These calculated values have been blurred a little, so none is exact.

With approximate dielectric-dependent hybrid + SOC, the valence-band offset (β-Al0.25In0.25Ga1.5O3 minus β-Ga2O3) for β-Al0.25In0.25Ga1.5O3/β-Ga2O3 on β-Al0.5Ga1.5O3(−201) (remark: this method failed a lab check: barrier for holes) is 0.3 eV.
The table lists the approximate hybrid DFT (HSE06) migration barrier within the (0 0 1) plane for diffusion of interstitial Al in hexagonal zinc(II) oxide (P6_3mc, No. 186, wurtzite, 3+ charge state) (remark: In r2SCAN a form with the displaced host atom further from the guest, or the host further rearranged, lies up to 0.3 eV below the lowest compact form) as 1.57 eV.
The approximate DFT (r2SCAN) functional places the unrelaxed work of separation for largely disordered Be3Sc on amorphous ZrO2 with 7 O/nm² between them (remark: a learned potential made the glass) at 3.44 J/m².
When monolayer PtTeSe stacked on monolayer phosphorene (remark: this method failed a lab check: barrier for holes) is treated with approximate r²SCAN+rVV10 with HSE06 band edges, the valence-band offset (phosphorene minus PtTeSe) is -0.13 eV.
Q: What is the approximate HSE06 + SOC conduction-band offset (In0.625Ga0.375As minus GaAs0.4375Sb0.5625) for the junction between GaAs0.4375Sb0.5625 and In0.625Ga0.375As grown on InP(110)? A: about -0.5 eV.
The association energy (> 0 is attractive) for neutral defects that approximate hybrid DFT (HSE06) assigns to S on O's site next to Zn on Ga's site in β-Ga2O3 (C2/m) is 1.0 eV.
Note that the approximate dielectric-dependent hybrid + SOC valence-band offset (β-Al1.5In0.5O3 minus β-Al0.5Ga1.5O3) for β-Al1.5In0.5O3/β-Al0.5Ga1.5O3 on β-Al1.5In0.5O3(001) (remark: this method failed a lab check: barrier for holes) is -0.3 eV.
Question: For Be on In's site next to C on P's site in zinc-blende InP (F-43m) (remark: Be_In–C_P(+3) has rearranged away from the named sites), what is the metastable (3+/2+) thermodynamic transition level below the conduction band edge in approximate hybrid DFT (HSE06)? Answer: 1.16 eV.
In the approximate DFT (r2SCAN) description of V_Au-mediated Pt_Au diffusion in cubic gold (Fm-3m, No. 225, fcc), the maximum E_saddle among steps that move the dopant is 0.60 eV.
The entry for a vacancy–Ti defect pair (V_Si–Ti_Hf) in zircon-type hafnium orthosilicate (remark: Ti_Hf–v_Si(0) can rearrange into a lower defect; the host may rearrange around Ti_Hf–v_Si(0); Ti_Hf–v_Si can rearrange into a lower defect; v_Si(0) can rearrange into a lower defect; v_Si can rearrange into a lower defect) records the approximate hybrid DFT (HSE06) association energy (> 0 is attractive) for neutral defects as about 0.7 eV.
For a system consisting of a Mg–Ga defect pair (Mg_Al–Ga_Al) in corundum (aluminum oxide), the approximate PBE0 (0/1−) thermodynamic transition level above the valence band edge is about 1.09 eV.
We report the approximate hybrid DFT (HSE06) (1−/2−) thermodynamic transition level above the valence band edge for a Li–Li defect pair (Li_Be–Li_Be) in bromellite (beryllia) as 2.09 eV.
We report the approximate hybrid DFT (HSE06) association energy (> 0 is attractive) for neutral defects for a Se–As defect pair (Se_Si–As_Si) in diamond cubic silicon (Fd-3m, No. 227) as 1.23 eV.
At the approximate DFT (r2SCAN) level, the segregation energy from bulk In0.5Ga0.5P for Ge in place of Ga or In at the interface of In0.5Ga0.5P on GaAs(001) (1.56×10¹⁴ per cm²) is -0.1 eV.
Result for Bi replacing As or P at the interface of In0.5Al0.5As grown on InP(001) (areal density 1.43 × 10¹⁴ cm⁻²), approximate hybrid DFT (HSE06) level, E(dopant in In0.5Al0.5As) − E(dopant in InP): about 0.0 eV.
The approximate hybrid DFT (HSE06) number for the association energy (> 0 is attractive) for neutral defects of Mg on Ga's site next to interstitial H in zinc-blende GaAs (F-43m) is 1.90 eV.
